crystal	space group	case	functional	remark	(1+/0) CTL above the VBM [eV]
magnesium tungsten oxide MgWO4	P2/c	Mg self-interstitial (Mg_i)	ML-HSE06 hybrid DFT	further charges may be stable	4.23
copper cadmium tin sulfide Cu2CdSnS4	I-42m	Gd incorporated on the Cd sublattice (GdCd)	ML-r2SCAN with HSE06 band edges	further charges may be stable; 4f levels left out	1.06
sodium barium oxide Na14Ba2O9	P-3	Co incorporated on the Ba sublattice (CoBa)	ML-DD-RSH-CAM	further charges may be stable	2.87
Ba2TiO3F2	P4/nmm	vacancy on the O sublattice (VO)	ML-HSE06 hybrid DFT	further charges may be stable	3.39
BaGa2Sb2O7	R32	vacancy on the O sublattice (VO)	ML-r2SCAN with HSE06 band edges	further charges may be stable	1.56
Zn2TeSe	Cm	Se on Zn's site	ML-HSE06 hybrid DFT	further charges may be stable	0.35
Li2TlCu2Tc2P2O15	Fdd2	F incorporated on the O sublattice (FO)	ML-r2SCAN with HSE06 band edges	further charges may be stable	1.50
C11H14N2O4	P21	S incorporated on the N sublattice (SN)	ML-HSE06 hybrid DFT	further charges may be stable	1.93
α-Tb2S3	-	Ca incorporated on the S sublattice (CaS)	ML-HSE06 hybrid DFT	further charges may be stable; 4f levels left out	1.23
AgScO2	R-3m	Mn on Sc's site	ML-DD-RSH-CAM	further charges may be stable	1.30
cadmium tin phosphide CdSnP2	Pna21	O incorporated on the P sublattice (OP)	ML-r2SCAN with HSE06 band edges	further charges may be stable	0.81
ordered YIn0.25Ga0.75As2	P1	O incorporated on the As sublattice (OAs)	ML-r2SCAN+rVV10 with HSE06 band edges	further charges may be stable	0.65
Cs2Sb4S7	C2/c	vacancy on the Sb sublattice (VSb)	ML-r2SCAN with HSE06 band edges	further charges may be stable	0.74
ordered CaSe0.2S0.8	C2/m	Co incorporated on the Ca sublattice (CoCa)	ML-HSE06 hybrid DFT	further charges may be stable	0.26
zinc vanadium oxide Zn4V2O9	P21	F incorporated on the O sublattice (F_O)	ML-r2SCAN with HSE06 band edges	further charges may be stable	2.90
magnesium titanium oxide MgTi2O5	Cmcm	Al incorporated on the Mg sublattice (AlMg)	ML-r2SCAN with HSE06 band edges	further charges may be stable	4.10
ordered Cd0.2Zn0.8Se0.8S0.2	Imm2	Al incorporated on the Zn sublattice (AlZn)	ML-HSE06 hybrid DFT	further charges may be stable	2.28
bismuth ruthenium selenide BiRuSe	P21/c	Cl incorporated on the Se sublattice (ClSe)	ML-HSE06 hybrid DFT	further charges may be stable	0.81
ordered Cd0.125Zn0.875S	F-43m	S antisite on the Zn site (SZn)	ML-r2SCAN with HSE06 band edges	further charges may be stable	0.70
ullmannite-type BiIrSe	-	Br incorporated on the Se sublattice (BrSe)	ML-HSE06 hybrid DFT	further charges may be stable	1.15
MgSe2O5	Pbcn	Br incorporated on the O sublattice (BrO)	ML-r2SCAN with HSE06 band edges	further charges may be stable	2.40
AgTl2AsS4	I-42m	S self-interstitial (S_i)	ML-r2SCAN with HSE06 band edges	further charges may be stable	0.37
ordered Mg0.125Zn0.875Te	F-43m	Al incorporated on the Mg sublattice (AlMg)	ML-HSE06 hybrid DFT	further charges may be stable	2.27
Zr2RhIrAs2	Pm	Zr vacancy	ML-r2SCAN with HSE06 band edges	further charges may be stable	0.37